At the ML-hybrid DFT (HSE06) level, the Cu$_2$FeBeO$_4$ (10$\bar{1}$4) surface (R3, No. 146) (from the bulk band edges) shows an ionization potential of 5.86 eV.
According to ML-r2SCAN+rVV10 with HSE06 band edges, MgPd (110) [Pm$\bar{3}$m]/AlAs (100) [F$\bar{4}$3m], fit 2 (remark: this method failed a lab check) has an electron barrier of 0.99 eV.
According to ML-r2SCAN+rVV10, Ga$_2$Ta$_3$ZrCs$_6$Br$_{12}$F$_{12}$ (C2/m, No. 12) has a formation energy of -2.43 eV/atom.
According to ML-r2SCAN+rVV10, a film of Pd (001) on Ta$_2$C (01$\bar{1}$2) (remark: this method failed a lab check) has a work of separation of 4.65 J/m².